compound; space group; system; method; remark; result
Au3Cu on InAlAs2(110); -; -; ML-r2SCAN meta-GGA; -; interfacial energy per unit area (γ_int) 0.52 J/m^2
Nb2Ni2Mo14N; Pm; -; ML-DFT (PBEsol); -; predicted bandgap energy 0.00 eV
LaCu8Zn4; I4/mmm; V_La×, in the lanthanum-rich limit; ML-r2SCAN meta-GGA; -; defect formation enthalpy ΔH_f 3.21 eV
junction between KTa0.25Nb0.75O3 and KNbO3 on SrZr0.75Sn0.25O3(001); -; -; an ML model of a dielectric-dependent hybrid+SOC; this method failed a lab check; band offset VBM(KTa0.25Nb0.75O3) − VBM(KNbO3) -0.02 eV
orthorhombic BiGaO3 (010)/cubic TiPtGe (100) heterostructure; -; -; ML-r2SCAN+rVV10 with HSE06 band edges; -; band offset VBM(BiGaO3) − VBM(TiPtGe) -2.15 eV
Cu3AuGa4Te8; P1; -; ML-r2SCAN+rVV10; -; m_e* 0.087 m₀
crystalline Ti3SrC4 gate electrode on amorphous HfO2; -; -; ML-r2SCAN meta-GGA; "a learned potential made the glass; this method failed a lab check"; Φ_m,eff 3.44 eV
amorphous 90.1SiO2·9.9Ta2O5; -; -; an ML model of a learned potential; -; mass per unit volume 3.07 g cm⁻³
tetragonal AgLaOS (001)/tetragonal MgF2 (110) heterostructure; -; -; ML-r2SCAN+rVV10 with HSE06 band edges; -; band offset VBM(AgLaOS) − VBM(MgF2) 6.40 eV
Mn3Pd; Fm-3m; -; ML-r2SCAN meta-GGA; -; Drude plasma energy ħΩ_p 4.73 eV
largely disordered IrPt on amorphous SiO2; -; -; ML-r2SCAN meta-GGA; a learned potential made the glass; work of separation W_sep without relaxation 0.52 J/m^2
Ni5Ga3/GaAs (110) Schottky contact; -; -; ML-r2SCAN with HSE06 band edges; this method failed a lab check; φ_Bn 0.59 eV
Sb(0001) on NaTaO3(010) (orthorhombic perovskite structure); -; -; ML-r2SCAN+rVV10 with HSE06 band edges; -; φ_Bn 1.43 eV
Ge3N4 (germanium nitride); Pm; at 300 kelvin; ML-r2SCAN meta-GGA; -; κ_lat without phonon-isotope scattering 73 W/mK
YCuO2; R-3m; Cu vacancy (V_Cu) diffusion, ion charge: 1, path: the easiest; ML-r2SCAN on a learned potential's paths; -; diffusion energy barrier 1.43 eV
Be2Fe/H-terminated diamond (100) Schottky contact; -; -; ML-r2SCAN meta-GGA; -; interfacial energy per unit area (γ_int) 3.08 J/m^2
Tm3Pt3Ga8; P4/mmm; -; ML-PBEsol+SOC; -; bulk resistivity at room temperature 42.1 uOhm cm
trigonal PtS2 (0001) contacted by cubic Co2MnSi (110); -; -; ML-r2SCAN+rVV10 with HSE06 band edges; this method failed a lab check; φ_Bn 0.58 eV
rhombohedral Ge4As2Te7 (0001)/tetragonal MoO2 (001); -; -; ML-r2SCAN+rVV10; this method failed a lab check; W_sep 0.68 J/m^2
Sn(100) on C(001) (diamond structure); -; -; ML-r2SCAN+rVV10 with HSE06 band edges; -; φ_Bn 4.43 eV
Mg3Zr2O7; Cmcm; -; ML-PBE0; -; heat of formation -3.10 eV/atom
AcN2 (10-1) surface; C2/c; -; ML-RPBE; -; DFT (RPBE) adsorption energy for H* 0.04 eV
Tl3P11; Cm; pair of P_Tl and Tl_P antisite defects, charge: 0; ML-r2SCAN+rVV10; -; antisite pair formation energy (nearby sites) 1.81 eV
amorphous 59.1Al2O3·22.7La2O3·18.2SiO2; -; -; an ML model of a learned potential; -; mass per unit volume 3.90 g cm⁻³
CsTaS4; Cc; -; ML-GW (G0W0@r2SCAN); -; predicted bandgap energy 2.81 eV
Cs2RbSn2Cl7; I4/mmm; -; ML-HSE06 hybrid DFT; -; predicted bandgap energy 1.87 eV
amorphous 45.6HfO2·38.3SiO2·12.4WO3·3.6Nb2O5; -; -; ML-r2SCAN with HSE06's shift; "a learned potential made the glass; this method failed a lab check"; predicted optical gap E_opt from Tauc extrapolation 4.38 eV
amorphous Si39Sc34Zn27 oxide; -; -; ML-r2SCAN meta-GGA; a learned potential made the glass; formation energy -2.96 eV/atom
double-layer RbInCl4O12; -; -; ML-r2SCAN+rVV10; this method failed a lab check; work of separation W_sep 0.304 J/m^2
hexagonal MoSe2 (0001)/rhombohedral Ti2O3 (0001); -; -; ML-r2SCAN+rVV10; this method failed a lab check; W_sep 1.03 J/m^2
Ca5VP4; P21/m; (100) surface; ML-r2SCAN meta-GGA; -; electron work function 2.77 eV
WHf2C; P21/m; -; ML-r2SCAN meta-GGA; -; heat of formation -0.47 eV/atom